Crystal, Symmetry, Method, Electron density of states mass [m_e]
sodium silver aluminum selenide (NaAgAl2Se4), I-4, ML-r²SCAN, 0.21
rubidium tetrafluorozincate, P21/m, ML-r²SCAN+rVV10, 0.6
barium zinc iridium oxide (Ba2ZnIrO6), Fm-3m, ML-r²SCAN, 2.4
RbNaPb2As2, P3m1, ML-r²SCAN+rVV10, 0.6
NdAgCr2O8, I-4m2, ML-r²SCAN, 1.9
CaCN2, Pnma, ML-r²SCAN, 1.5
uranium bismuth sulfide (UBi2S6), P42/m, ML-r²SCAN+rVV10, 11
Ag1 Br1 Ca1 Se1, R-3m, ML-r²SCAN+rVV10, 0.3
Co1 Cr3 N4 O16, Pm, ML-r²SCAN+U, 11
sodium magnesium silver selenide (Na3MgAg3Se4), P4/nmm, ML-r²SCAN+rVV10, 0.19
cesium rubidium gallium phosphide (CsRb3Ga2P2), Pm, ML-r²SCAN+rVV10, 0.9
La2NTeH, I-4m2, ML-r²SCAN, 0.8
calcium copper vanadium sulfide (Ca2Cu3VS6), C2/c, ML-r²SCAN, 5
Gd1 Mg2 O6 Sc3 Se2, P-1, ML-r²SCAN, 3
Br18 Ge2 Mg3 Sr4, Ibam, ML-r²SCAN+rVV10, 2.7
C18H12F3NO3, P-1, ML-r²SCAN+rVV10, 8
barium chromium nitride (Ba3CrN4), Pbca, ML-r²SCAN, 2.1
C11H13CuBiO6, P21, ML-r²SCAN+rVV10, 16
Zn4PbS6, Cc, ML-r²SCAN, 0.25
strontium lanthanum phosphide (Sr3LaP3), R3c, ML-r²SCAN+rVV10, 1.7
rubidium silver iodide (Rb2AgI3), Pnma, ML-r²SCAN+rVV10, 0.3
BaV2O6, Pnma, ML-r²SCAN, 8
francium silver gallium fluoride (Fr2AgGaF6), Fm-3m, ML-r²SCAN, 0.4
Fe8H10At2MnN4O2, C2/c, ML-r²SCAN+rVV10, 9
francium nickel fluoride (Fr2NiF5), P4/mmm, ML-r²SCAN, 15
Ba2MgAsP, Cmc21, ML-r²SCAN, 0.5
cesium cadmium iodide (CsCd2I5), P21/m, ML-r²SCAN+rVV10, 0.4
cobalt calcium vanadium fluoride (CoCaVF7), P21/c, ML-r²SCAN+U, 24
Se9H7FO2S, P-1, ML-r²SCAN+rVV10, 2.1
niobium pentachloride, P-1, ML-r²SCAN+rVV10, 7
potassium cobalt palladium sulfide (K2CoPd2S4), Fmmm, ML-r²SCAN+rVV10, 1.9
Cl10 K4 O1 Tc2, I4/mmm, ML-r²SCAN+rVV10, 14